Surrogate-model predictions

Compound  Space group  System  Functional  Remark  Result
diamond cubic Si  -  arsenic-lithium pair (As_Si–Li_i)  ML-estimated HSE06  -  binding energy Eb for EF at the CBM (positive if bound) 0.04 eV
β-N4Si3  P6_3/m, #176  iron-oxygen pair (Fe_Si–O_i)  surrogate HSE06  shallow levels aren't counted  (3-/2-) level relative to the valence band maximum 3.34 eV